crystal  theory  remark  result
ZnS0.0625Se0.875Te0.0625/ZnSe1−xTex (x = 0.4375) heterojunction, pseudomorphic on Si(110)  ML-HSE06 with spin–orbit coupling  this method failed a lab check  CBO (ZnSe0.5625Te0.4375 relative to ZnS0.0625Se0.875Te0.0625) 0.10 eV
In0.5Ga0.5Sb/In0.4375Ga0.5625As0.4375Sb0.5625 on GaSb(001)  ML-HSE06 with spin–orbit coupling  this method failed a lab check  CBO (In0.4375Ga0.5625As0.4375Sb0.5625 relative to In0.5Ga0.5Sb) -0.38 eV
In0.6875Al0.3125As0.5P0.5/CdxMg1−xSe (x = 0.0625) heterojunction, pseudomorphic on InP(001)  ML-HSE06 with spin–orbit coupling  this method failed a lab check  CBO (Cd0.0625Mg0.9375Se relative to In0.6875Al0.3125As0.5P0.5) 0.43 eV
InxAl1−xP (x = 0.6875)/InAs1−xPx (x = 0.875) heterojunction, pseudomorphic on In0.8125Al0.1875As(001)  ML-HSE06 with spin–orbit coupling  this method failed a lab check  CBO (InAs0.125P0.875 relative to In0.6875Al0.3125P) -0.43 eV
AlAs1−xSbx (x = 0.125)/In0.375Al0.625As0.6875Sb0.3125 heterojunction, pseudomorphic on AlAs0.55Sb0.45(001)  ML-HSE06 with spin–orbit coupling  this method failed a lab check  CBO (In0.375Al0.625As0.6875Sb0.3125 relative to AlAs0.875Sb0.125) 0.15 eV
GaSb/In0.1875Al0.5625Ga0.25Sb heterojunction, pseudomorphic on GaSb(001)  ML-HSE06 with spin–orbit coupling  this method failed a lab check  CBO (In0.1875Al0.5625Ga0.25Sb relative to GaSb) 0.42 eV
In0.1875Al0.8125As0.4375P0.5625/In0.4375Al0.0625Ga0.5P heterojunction, pseudomorphic on Al0.1875Ga0.8125As(001)  ML-HSE06 with spin–orbit coupling  this method failed a lab check  CBO (In0.4375Al0.0625Ga0.5P relative to In0.1875Al0.8125As0.4375P0.5625) 0.21 eV
In0.1875Al0.5625Ga0.25P/InxAl1−xP (x = 0.75) heterojunction, pseudomorphic on InP(001)  ML-HSE06 with spin–orbit coupling  this method failed a lab check  CBO (In0.75Al0.25P relative to In0.1875Al0.5625Ga0.25P) 0.17 eV
Al0.9375Ga0.0625As0.625Sb0.375/In0.4375Al0.0625Ga0.5As heterojunction, pseudomorphic on InAs(110)  ML-HSE06 with spin–orbit coupling  this method failed a lab check  CBO (In0.4375Al0.0625Ga0.5As relative to Al0.9375Ga0.0625As0.625Sb0.375) -1.04 eV
Hg0.6875Zn0.3125Te/CdTe on MgTe(001)  ML-HSE06 with spin–orbit coupling  this method failed a lab check  CBO (CdTe relative to Hg0.6875Zn0.3125Te) 0.72 eV
Zn0.25Cd0.75S/AlP0.75Sb0.25 on In0.3125Al0.6875P(110)  ML-HSE06 with spin–orbit coupling  this method failed a lab check  CBO (AlP0.75Sb0.25 relative to Zn0.25Cd0.75S) 0.40 eV
GaP1−xSbx (x = 0.75)/In0.6875Al0.3125As0.5625Sb0.4375 heterojunction, pseudomorphic on AlP0.5Sb0.5(110)  ML-HSE06 with spin–orbit coupling  this method failed a lab check  CBO (In0.6875Al0.3125As0.5625Sb0.4375 relative to GaP0.25Sb0.75) -0.28 eV
HgxCd1−xTe (x = 0.625)/MgS1−xTex (x = 0.625) heterojunction, pseudomorphic on Hg0.625Zn0.375Te(110)  ML-HSE06 with spin–orbit coupling  this method failed a lab check  CBO (MgS0.375Te0.625 relative to Hg0.625Cd0.375Te) 1.20 eV
Hg0.6875Mg0.3125Se0.625Te0.375/CdSe0.6875Te0.3125 on MgS0.3125Te0.6875(001)  ML-HSE06 with spin–orbit coupling  this method failed a lab check  CBO (CdSe0.6875Te0.3125 relative to Hg0.6875Mg0.3125Se0.625Te0.375) 0.46 eV
Al0.75Ga0.25P/ZnS0.3125Te0.6875 on Zn0.5Cd0.5Se(001)  ML-HSE06 with spin–orbit coupling  this method failed a lab check  CBO (ZnS0.3125Te0.6875 relative to Al0.75Ga0.25P) 0.49 eV
Zn0.25Mg0.75S/GaP on GaAs(110)  ML-HSE06 with spin–orbit coupling  this method failed a lab check  CBO (GaP relative to Zn0.25Mg0.75S) -0.27 eV
InP/Si1−xGex (x = 0.21875) heterojunction, pseudomorphic on In0.232Ga0.768As(110)  ML-HSE06 with spin–orbit coupling  this method failed a lab check  CBO (Si0.78125Ge0.21875 relative to InP) -0.25 eV
In0.5Ga0.5P0.125Sb0.875/CdSe heterojunction, pseudomorphic on GaSb(001)  ML-HSE06 with spin–orbit coupling  this method failed a lab check  CBO (CdSe relative to In0.5Ga0.5P0.125Sb0.875) -0.41 eV
AlxGa1−xAs (x = 0.125)/Al0.25Ga0.75P0.5Sb0.5 heterojunction, pseudomorphic on GaAs(001)  ML-HSE06 with spin–orbit coupling  this method failed a lab check  CBO (Al0.25Ga0.75P0.5Sb0.5 relative to Al0.125Ga0.875As) 0.19 eV
InAs1−xPx (x = 0.5625)/InxGa1−xAs (x = 0.3125) heterojunction, pseudomorphic on AlSb(001)  ML-HSE06 with spin–orbit coupling  this method failed a lab check  CBO (In0.3125Ga0.6875As relative to InAs0.4375P0.5625) -0.20 eV
In0.0625Al0.4375Ga0.5N/InxGa1−xN (x = 0.125) heterojunction, pseudomorphic on ZnO(0001)  ML-HSE06 with spin–orbit coupling  this method failed a lab check  CBO (In0.125Ga0.875N relative to In0.0625Al0.4375Ga0.5N) -0.63 eV
Al0.5Ga0.5As0.4375Sb0.5625/In0.3125Al0.6875As on InP(001)  ML-HSE06 with spin–orbit coupling  this method failed a lab check  CBO (In0.3125Al0.6875As relative to Al0.5Ga0.5As0.4375Sb0.5625) -0.24 eV
Hg0.125Mg0.875Se0.25Te0.75/In0.625Al0.375As0.9375P0.0625 heterojunction, pseudomorphic on CdTe(001)  ML-HSE06 with spin–orbit coupling  this method failed a lab check  CBO (In0.625Al0.375As0.9375P0.0625 relative to Hg0.125Mg0.875Se0.25Te0.75) -0.99 eV
InxGa1−xAs (x = 0.5625)/InxAl1−xP (x = 0.5) heterojunction, pseudomorphic on InP(001)  ML-HSE06 with spin–orbit coupling  this method failed a lab check  CBO (In0.5Al0.5P relative to In0.5625Ga0.4375As) 0.64 eV
HgxZn1−xSe (x = 0.1875)/In0.3125Ga0.6875As0.3125P0.6875 heterojunction, pseudomorphic on GaAs(001)  ML-HSE06 with spin–orbit coupling  this method failed a lab check  CBO (In0.3125Ga0.6875As0.3125P0.6875 relative to Hg0.1875Zn0.8125Se) 0.35 eV
Hg0.625Zn0.375S0.8125Te0.1875/Zn0.0625Cd0.625Mg0.3125S heterojunction, pseudomorphic on Zn0.0625Cd0.9375S(001)  ML-HSE06 with spin–orbit coupling  this method failed a lab check  CBO (Zn0.0625Cd0.625Mg0.3125S relative to Hg0.625Zn0.375S0.8125Te0.1875) 0.89 eV
Zn0.3125Cd0.125Mg0.5625S0.4375Se0.5625/ZnS1−xTex (x = 0.75) heterojunction, pseudomorphic on CdS0.4375Se0.5625(110)  ML-HSE06 with spin–orbit coupling  this method failed a lab check  CBO (ZnS0.25Te0.75 relative to Zn0.3125Cd0.125Mg0.5625S0.4375Se0.5625) 0.30 eV
GaAs0.125P0.5625Sb0.3125/In0.3125Ga0.6875As0.125P0.8125Sb0.0625 heterojunction, pseudomorphic on GaAs(110)  ML-HSE06 with spin–orbit coupling  this method failed a lab check  CBO (In0.3125Ga0.6875As0.125P0.8125Sb0.0625 relative to GaAs0.125P0.5625Sb0.3125) -0.16 eV
In0.75Al0.25As/GaAs0.875P0.125 on GaAs(001)  ML-HSE06 with spin–orbit coupling  this method failed a lab check  CBO (GaAs0.875P0.125 relative to In0.75Al0.25As) 0.30 eV
In0.6875Al0.3125As0.9375P0.0625/Al0.625Ga0.375As0.5625Sb0.4375 on InP(001)  ML-HSE06 with spin–orbit coupling  this method failed a lab check  CBO (Al0.625Ga0.375As0.5625Sb0.4375 relative to In0.6875Al0.3125As0.9375P0.0625) 0.73 eV
InxAl1−xAs (x = 0.625)/Al0.1875Ga0.8125As0.125P0.875 heterojunction, pseudomorphic on InP(001)  ML-HSE06 with spin–orbit coupling  this method failed a lab check  CBO (Al0.1875Ga0.8125As0.125P0.875 relative to In0.625Al0.375As) 0.05 eV
InxAl1−xAs (x = 0.9375)/In0.375Al0.1875Ga0.4375Sb heterojunction, pseudomorphic on In0.25Al0.75Sb(001)  ML-HSE06 with spin–orbit coupling  this method failed a lab check  CBO (In0.375Al0.1875Ga0.4375Sb relative to In0.9375Al0.0625As) 0.86 eV